# Learned estimates of DFT results for known or invented materials (not simulated directly)

CaLaTi2Ir4Pd4 [P3m1] / ML-r2SCAN / elastic tensor component C11: 277 GPa